Estimated by a model fitted to DFT

crystal, theory, remark, work of separation [J/m²]
MgV2O6 (001) with a LaZn5 (11-21) overlayer, surrogate r²SCAN+rVV10, this method failed a lab check: work of separation, 1.31
Cu3PSe4 (010) with an AgAlS2 (101) overlayer, surrogate r²SCAN+rVV10, -, 0.38
Fm-3m Rh2P(111) on P63/mmc Hf2S(10-10), surrogate r²SCAN+rVV10, -, 2.54
MnPt (101) with a PtCoO2 (01-12) overlayer, surrogate r²SCAN+rVV10, -, 2.59
HoMg (110) with a ThNi2 (10-11) overlayer, surrogate r²SCAN+rVV10, -, 2.5
Fm-3m ErAs(100) on Pnma GeSe(001), surrogate r²SCAN+rVV10, this method failed a lab check: work of separation, 0.49
AlB2-type YSi2 (11-20) with a Tc (0001) overlayer, surrogate r²SCAN+rVV10, -, 3.63
BaS3 (100) with a Pb (100) overlayer, surrogate r²SCAN+rVV10, this method failed a lab check: work of separation, 0.5
Ti2N (110) with a FeRh (110) overlayer, surrogate r²SCAN+rVV10, -, 3.8
SrMg2As2 (10-11) with a Ru (0001) overlayer, surrogate r²SCAN+rVV10, this method failed a lab check: work of separation, 1.66
I4/mcm Zr2Si(001) on Fm-3m PrH2(111), surrogate r²SCAN+rVV10, -, 2.07
hexagonal GaN (10-10) with an InSe (0001) [P63/mmc] overlayer, surrogate r²SCAN+rVV10, -, 0.36
CoSn (0001) with a HfSi2 (010) overlayer, surrogate r²SCAN+rVV10, -, 4.22
Ru (10-10) with a Pt2Ge3 (001) overlayer, surrogate r²SCAN+rVV10, -, 3.5
Sn (100) with a HfRu (110) overlayer, surrogate r²SCAN+rVV10, -, 2.59
Ca3PN (110) with a ScNi2 (110) overlayer, surrogate r²SCAN+rVV10, this method failed a lab check: work of separation, 2.36
film of K (110) on Ni2Si (101), surrogate r²SCAN+rVV10, "this method has passed no lab check, and failed one on pairs that react", 1.27
hexagonal GaN (11-20) with a MgPd (111) overlayer, surrogate r²SCAN+rVV10, this method failed a lab check: work of separation, 1.99
CuPd(110) on Sn-ended CaSnO3(010) (orthorhombic perovskite structure), surrogate r²SCAN+rVV10, this method failed a lab check: a work of adhesion's change between two substrates, 1.74
NbB2 (10-11) with a RuB2 (001) overlayer, surrogate r²SCAN+rVV10, -, 3.2
cubic BN (110) with a TiSe2 (0001) overlayer, surrogate r²SCAN+rVV10, this method failed a lab check: work of separation, 0.31
Pca21 HfO2(100) on I41/a CaZnF4(001), surrogate r²SCAN+rVV10, -, 2.28
GaF3 (01-12) with a Cs2PtC2 (11-20) overlayer, surrogate r²SCAN+rVV10, -, 0.88
R3m ZrCl2(0001) on Pbam Ca2SnO4(010), surrogate r²SCAN+rVV10, -, 0.36